Machine-learning estimates for real and hypothetical materials (not calculations).

* C2/m NbAs2(001) on Pnnm RuSb2(010): ML-r2SCAN+rVV10 with HSE06 band edges (remark: this method failed a lab check) Schottky barrier height for electrons -0.08 eV
* Ba16Sn7GeS32 [P1, no. 1], H interstitial: an ML model of the study of a defect (r2SCAN+rVV10, against HSE06's band edges) (remark: further charges may be stable) mid-gap defect formation energy in the most favourable chemical-potential limit 1.03 eV
* BaMnGe2 [Cmcm, no. 63]: ML-r²SCAN predicted energy band gap 0.00 eV
* NaGaW2O8 [C2/c]: ML-HSE06 predicted energy band gap 4.96 eV